Estimated by a model fitted to DFT

We ran ML-predicted r2SCAN+rVV10 on SrHfO3(001) [Pnma]/BAs(110) [F-43m] and found that its work per unit area to separate the interface into two free surfaces is 1.88 J/m².

When CoSi(100) [P2_13]/BaAg5(10-10) [P6/mmm] is calculated with ML-predicted r2SCAN+rVV10, the work per unit area to separate the interface into two free surfaces is 1.89 J/m².

When P63/mmc PtSn(10-11) on Pmn21 Cu2CdSiSe4(010) is calculated with ML-predicted r2SCAN+rVV10 (remark: this method failed a lab check: work of separation), the work per unit area to separate the interface into two free surfaces is 1.21 J/m².

When Fd-3m ScNi2(100) on I4/mcm TiSb2(110) is calculated with ML-predicted r2SCAN+rVV10, the work per unit area to separate the interface into two free surfaces is 3 J/m².

When Cu(110) [Fm-3m]/BaSiN2(010) [Cmce] is calculated with ML-predicted r2SCAN+rVV10 (remark: this method failed a lab check: work of separation), the work per unit area to separate the interface into two free surfaces is 0.6 J/m².

When P4/mbm YB4(100) on Fm-3m Co2FeAl(111) is calculated with ML-predicted r2SCAN+rVV10, the work per unit area to separate the interface into two free surfaces is 3.82 J/m².

We ran ML-predicted r2SCAN+rVV10 on CuAl2(101) [I4/mcm]/SrSn(001) [Cmcm] and found that its work per unit area to separate the interface into two free surfaces is 1.39 J/m².

We ran ML-predicted r2SCAN+rVV10 on I4/mmm Mn2Au(110) on Fm-3m Pb(100) and found that its work per unit area to separate the interface into two free surfaces is 1.46 J/m².